A fitted model's guesses for materials that may not exist (not calculations).

C7H3AgN2O2Te (space group P21/c) | ML-r2SCAN+rVV10 shifted to the HSE06 gap | refractive index at long wavelengths 2.09
NaSr2Ag2SbO6 (space group P21) | ML-r2SCAN shifted to the HSE06 gap | refractive index at long wavelengths 1.96
Sr3ZnSb2O9 (space group P-3m1) | ML-r2SCAN shifted to the HSE06 gap | refractive index at long wavelengths 1.94
P2H12C3N9O2 (space group Pban) | ML-r2SCAN+rVV10 shifted to the HSE06 gap | refractive index at long wavelengths 1.67
Na3NdBr6 (space group R3) | ML-r2SCAN+rVV10 shifted to the HSE06 gap | refractive index at long wavelengths 1.75
CdAlPS (space group R3m) | ML-r2SCAN shifted to the HSE06 gap | refractive index at long wavelengths 2.50
K2AgAlSb2 (space group Ama2) | ML-r2SCAN shifted to the HSE06 gap | refractive index at long wavelengths 2.99
Sb14O16(SeO2)(SeO4)4 (space group C2) | ML-r2SCAN shifted to the HSE06 gap | refractive index at long wavelengths 2.09
C10H10I4MnN2 (space group C2/c) | ML-r2SCAN+rVV10 shifted to the HSE06 gap | refractive index at long wavelengths 1.99
Ra2CaSc2S3O3 (space group R-3) | ML-r2SCAN shifted to the HSE06 gap | refractive index at long wavelengths 2.17
As10H10ClN3O2S (space group Cc) | ML-r2SCAN+rVV10 shifted to the HSE06 gap | refractive index at long wavelengths 2.19
Y3Rh5O12 (space group Ia-3d) | ML-r2SCAN shifted to the HSE06 gap | refractive index at long wavelengths 2.52